1. GeTe(111) [Fm-3m]/HoW<sub>2</sub>(110) [Fd-3m] interface: ML-r2SCAN+rVV10 (remark: this method failed a lab check) work of separation 3.18 J m-2
2. NdB<sub>6</sub>(111) [Pm-3m]/NiSi(011) [Pnma] interface: ML-r2SCAN+rVV10 (remark: this method failed a lab check) work of separation 1.95 J m-2
3. CdSe(110) [F-43m]/HfSe<sub>2</sub>(0001) [P-3m1] interface: ML-r2SCAN+rVV10 (remark: this method failed a lab check) work of separation 0.22 J m-2
4. ZrS<sub>2</sub>(0001) [P-3m1]/ThSiO<sub>4</sub>(100) [I4<sub>1</sub>/amd] interface: ML-r2SCAN+rVV10 (remark: this method failed a lab check) work of separation 0.37 J m-2
5. TaIr<sub>3</sub>(100) [Pm-3m]/ThSe(100) [Fm-3m] interface: ML-r2SCAN+rVV10 (remark: this method failed a lab check) work of separation 3.50 J m-2
6. Ru(0001) [P6<sub>3</sub>/mmc]/Ba<sub>2</sub>ZnSb<sub>2</sub>(011) [Ibam] interface, fit 2: ML-r2SCAN+rVV10 (remark: this method failed a lab check) work of separation 2.02 J m-2
7. ScAl<sub>3</sub>C<sub>3</sub>(10-10) [P6<sub>3</sub>/mmc]/In<sub>6</sub>S<sub>7</sub>(100) [P2<sub>1</sub>/m] interface: ML-r2SCAN+rVV10 (remark: this method failed a lab check) work of separation 1.19 J m-2
8. TaSb<sub>2</sub>(10-1) [C2/m]/Y<sub>3</sub>GaO<sub>6</sub>(110) [Cmc2<sub>1</sub>] interface: ML-r2SCAN+rVV10 (remark: this method failed a lab check) work of separation 0.62 J m-2
9. Cu(110) [Fm-3m]/YCrO<sub>3</sub>(100) [Pnma] interface: ML-r2SCAN+rVV10 (remark: this method failed a lab check) work of separation 1.59 J m-2
10. ZrRh<sub>3</sub>(110) [Pm-3m]/ZnWO<sub>4</sub>(110) [P2/c] interface: ML-r2SCAN+rVV10 (remark: this method failed a lab check) work of separation 2.02 J m-2
11. AuSn(10-10) [P6<sub>3</sub>/mmc]/Ir<sub>2</sub>Si(001) [Pnma] interface: ML-r2SCAN+rVV10 (remark: this method failed a lab check) work of separation 2.47 J m-2
12. AlP(110) [F-43m]/Cu<sub>2</sub>ZnSiTe<sub>4</sub>(001) [I-42m] interface: ML-r2SCAN+rVV10 (remark: this method failed a lab check) work of separation 0.49 J m-2
13. TbZn(110) [Pm-3m]/GaS(0001) [P6<sub>3</sub>/mmc] interface: ML-r2SCAN+rVV10 (remark: this method failed a lab check) work of separation 1.03 J m-2
14. P63/mmc MoS2(0001) on Pca21 ZrO2(100): ML-r2SCAN+rVV10 (remark: this method failed a lab check) work of separation 0.40 J m-2
15. ZrRu(100) [Pm-3m]/Cu(100) [Fm-3m] interface, fit 4: ML-r2SCAN+rVV10 (remark: this method failed a lab check) work of separation 3.61 J m-2
16. Pnma P2O5(100) on P42/mbc SeO2(100): ML-r2SCAN+rVV10 (remark: this method failed a lab check) work of separation 0.19 J m-2